Rough figures, taken from calculations and perturbed at random

| Formula | Symmetry | System | Functional | Remark | Result |
|---|---|---|---|---|---|
| SnO2 | P42/mnm | +3 state of diffusing In interstitials, rutile | approximate r2SCAN | - | hopping barrier for long-range diffusion (along [0 0 1]) 0.57 eV |
| HfO2 | Pca21 | Pd_int with charge 0, polar orthorhombic | approximate r2SCAN | - | migration enthalpy (along [0 0 1]) 0.93 eV |
| Al2O3 | R-3c | Fe atom at an interstitial site in charge state +3, corundum, unpaired electrons: 1 | approximate HSE06 | 1 of the search's elastic bands or relaxations gave no result, which could hide a lower path; If the spin changes on the way, to 3 unpaired electrons, the barrier in r2SCAN in the smaller cell could be as low as 3.35 eV; If the spin changes on the way, to 5 unpaired electrons, the barrier in r2SCAN could be as low as 2.87 eV; In HSE06 the form with 5 unpaired electrons is 0.38 eV lower, and its own barrier is 2.80 eV | hopping barrier for long-range diffusion (along [0 0 1]) 3.55 eV |